Estimated by a model fitted to DFT

Q: What does ML-estimated r2SCAN+rVV10 give for the Nb (110)–molybdenum disilicide-type MoSi2 (001) interface (remark: this method has passed no lab check, and failed one on pairs that react)?
A: The work of separation (WoS) is 4.37 J m-2.

Q: What does ML-estimated r2SCAN+rVV10 give for P63/mmc Ru(0001) on Fd-3m ZnAl2S4(110) (remark: this method failed a lab check: work of separation)?
A: The work of interfacial separation is 1.79 J m-2.

Q: What does ML-estimated r2SCAN+rVV10 give for body-centered tetragonal In (110)/CsCl-type TmTl (100)?
A: The work of interfacial separation is 2.12 J m-2.

Q: What does ML-estimated r2SCAN+rVV10 give for tetragonal TmOI (001)/rock-salt KH (110)?
A: The work of interfacial separation is 0.19 J m-2.

Task: estimate the ML-estimated r2SCAN+rVV10 result for the Hf (0001)–rutile-type ZnF2 (100) interface (remark: this method has passed no lab check, and failed one on pairs that react).
Answer: work of separation (WoS) 2.91 J m-2

Q: What does ML-estimated r2SCAN+rVV10 give for cubic GaAs (100)/rhombohedral La4Ti3O12 (10-14)?
A: The work of interfacial separation is 1.21 J m-2.

Task: estimate the ML-estimated r2SCAN+rVV10 result for cubic SrTl (110)/cubic TlBr (110) (remark: this method failed a lab check: work of separation).
Answer: work of interfacial separation 1 J m-2

Q: What does ML-estimated r2SCAN+rVV10 give for hexagonal Pd2Si (11-21)/rhombohedral MoS2 (0001) (remark: this method failed a lab check: work of separation)?
A: The work of interfacial separation is 0.65 J m-2.

Task: estimate the ML-estimated r2SCAN+rVV10 result for rock-salt LaBi (100)/tetragonal Zr2Si (001).
Answer: work of interfacial separation 2.05 J m-2

Task: estimate the ML-estimated r2SCAN+rVV10 result for Im-3m Li(100) on I4/mcm Ba3SiO5(001) (remark: this method failed a lab check: work of separation).
Answer: work of interfacial separation 0.87 J m-2

Task: estimate the ML-estimated r2SCAN+rVV10 result for C2/m NbSb2(001) on I4/mcm TlInSe2(100) (remark: this method failed a lab check: work of separation).
Answer: work of interfacial separation 1.26 J m-2

Q: What does ML-estimated r2SCAN+rVV10 give for the Sr (111)–rock salt-type KBr (001) interface (remark: this method failed a lab check: a work of adhesion's change between two substrates)?
A: The work of separation (WoS) is 0.22 J m-2.

Q: What does ML-estimated r2SCAN+rVV10 give for TiO2 (110) (P42/mnm)/rhombohedral CuInO2 (01-12)?
A: The work of interfacial separation is 0.65 J m-2.

Task: estimate the ML-estimated r2SCAN+rVV10 result for hexagonal LaGa2 (10-12)/D0a TaNi3 (010).
Answer: work of interfacial separation 3.74 J m-2

Q: What does ML-estimated r2SCAN+rVV10 give for orthorhombic ZrTe5 (010)/hexagonal Ru (0001)?
A: The work of interfacial separation is 1.47 J m-2.

Q: What does ML-estimated r2SCAN+rVV10 give for fcc Al (111)/monoclinic As2Se3 (010) (remark: this method failed a lab check: work of separation)?
A: The work of interfacial separation is 0.43 J m-2.